NaTaS3 in Pnma, temperature: 300 by ML-r2SCAN+rVV10 -> mean lattice thermal conductivity with one isotope of each element at 300 K by the Boltzmann equation in r2SCAN 2.03 W/(m K)
Mg$_{11}$CdO$_{12}$ in P$\bar{3}$m1, temperature: 300 by ML-r²SCAN -> mean lattice thermal conductivity with one isotope of each element at 300 K by the Boltzmann equation in r2SCAN 17.5 W/(m K)
Tl$_{2}$Sr$_{2}$Pb$_{2}$Ca$_{3}$Te$_{4}$S$_{16}$ in I$\bar{4}$2d, temperature: 300 by ML-r²SCAN -> mean lattice thermal conductivity with one isotope of each element at 300 K by the Boltzmann equation in r2SCAN 0.42 W/(m K)
BaMgTe$_{2}$ in Aem2, at 300 kelvin by ML-r2SCAN+rVV10 -> isotopically pure lattice thermal conductivity 1.13 W/(m K)
AuP2 in P21/c, temperature: 300 by ML-r2SCAN+rVV10 -> mean lattice thermal conductivity with one isotope of each element at 300 K by the Boltzmann equation in r2SCAN 2.66 W/(m K)
ZnSr$_{7}$MnTi$_{7}$O$_{24}$ in R3m, at 300 kelvin by ML-r2SCAN+U -> isotopically pure lattice thermal conductivity 3.7 W/(m K)
Sr$_{6}$VIn$_{3}$Ni$_{3}$Os$_{3}$O$_{23}$ in R3m, at 300 kelvin by ML-r2SCAN+U -> isotopically pure lattice thermal conductivity 1.86 W/(m K)
Cs$_{2}$HgSiSe$_{4}$ in Fddd, at 300 kelvin by ML-r2SCAN+rVV10 -> isotopically pure lattice thermal conductivity 0.322 W/(m K)
Ba$_{3}$AlNdSe$_{6}$ in R$\bar{3}$c, at 300 kelvin by ML-r2SCAN+rVV10 -> isotopically pure lattice thermal conductivity 1.44 W/(m K)
In$_{2}$(HPO$_{3}$)$_{3}$ in P6$_{3}$/m, at 300 kelvin by ML-r²SCAN -> isotopically pure lattice thermal conductivity 1.23 W/(m K)
Sr2Al2O5 in Ima2 by ML-r²SCAN -> mean lattice thermal conductivity with one isotope of each element at 300 K by the Boltzmann equation in r2SCAN 4.2 W/(m K)
LaTeRuO6 in P-31c, at 300 K by ML-r²SCAN -> isotopically pure lattice thermal conductivity 5.2 W/(m K)
Mg$_{2}$TaS$_{4}$ in C2/m, at 300 kelvin by ML-r2SCAN+U -> isotopically pure lattice thermal conductivity 3.6 W/(m K)
AgInSnSe$_{4}$ in I$\bar{4}$, at 300 kelvin by ML-r2SCAN+rVV10 -> isotopically pure lattice thermal conductivity 1.88 W/(m K)
SrCo$_{2}$(NbO$_{4}$)$_{2}$ in P$\bar{1}$, at 300 kelvin by ML-r2SCAN+U -> isotopically pure lattice thermal conductivity 2.46 W/(m K)
Ni2YSbO6 in R3, at 300 K by ML-r2SCAN+U -> isotopically pure lattice thermal conductivity 9.5 W/(m K)
Y$_{4}$MnOS$_{6}$ in P6$_{3}$mc, at 300 kelvin by ML-r²SCAN -> isotopically pure lattice thermal conductivity 0.84 W/(m K)
SrMg$_{4}$O$_{5}$ in I4/m by ML-r²SCAN -> mean lattice thermal conductivity with one isotope of each element at 300 K by the Boltzmann equation in r2SCAN 4.9 W/(m K)
Ba2LaFeS5 in Pnma, at 300 K by ML-r2SCAN+rVV10 -> isotopically pure lattice thermal conductivity 1.52 W/(m K)
Ga$_{2}$CuO$_{4}$ in I4/mmm, at 300 kelvin by ML-r²SCAN -> isotopically pure lattice thermal conductivity 12.8 W/(m K)
InLaO$_{3}$ in C2/c by ML-r²SCAN -> mean lattice thermal conductivity with one isotope of each element at 300 K by the Boltzmann equation in r2SCAN 3.5 W/(m K)
CsCuHgGeS$_{4}$ in P$\bar{3}$1c, at 300 kelvin by ML-r²SCAN -> isotopically pure lattice thermal conductivity 0.70 W/(m K)
Li2SnTe3 in Cmc21, at 300 K by ML-r2SCAN+rVV10 -> isotopically pure lattice thermal conductivity 1.98 W/(m K)
Li$_{3}$CaNp$_{2}$Re$_{2}$O$_{14}$ in C2/m, at 300 kelvin by ML-r²SCAN -> isotopically pure lattice thermal conductivity 3.7 W/(m K)
K3Ru2O6 in R3, at 300 K by ML-r²SCAN -> isotopically pure lattice thermal conductivity 1.68 W/(m K)
Cs$_{2}$AgAlSb$_{2}$ in Ibam by ML-r2SCAN+rVV10 -> mean lattice thermal conductivity with one isotope of each element at 300 K by the Boltzmann equation in r2SCAN 0.92 W/(m K)
BaBi$_{2}$O$_{6}$ in P6$_{3}$/mcm, at 300 kelvin by ML-r²SCAN -> isotopically pure lattice thermal conductivity 4.7 W/(m K)
Zn4TeS3 in I-42m, temperature: 300 by ML-r2SCAN+rVV10 -> mean lattice thermal conductivity with one isotope of each element at 300 K by the Boltzmann equation in r2SCAN 16.4 W/(m K)
BaSbF$_{7}$ in P$\bar{1}$, at 300 kelvin by ML-r²SCAN -> isotopically pure lattice thermal conductivity 0.77 W/(m K)
MoTa$_{2}$O$_{6}$ in P4$_{2}$/mnm, at 300 kelvin by ML-r2SCAN+U -> isotopically pure lattice thermal conductivity 11.0 W/(m K)
Na$_{4}$Ge$_{4}$As$_{3}$IrO$_{16}$ in R3, temperature: 300 by ML-r²SCAN -> mean lattice thermal conductivity with one isotope of each element at 300 K by the Boltzmann equation in r2SCAN 1.96 W/(m K)
LiGaS$_{2}$ in I$\bar{4}$2d, at 300 kelvin by ML-r²SCAN -> isotopically pure lattice thermal conductivity 15.0 W/(m K)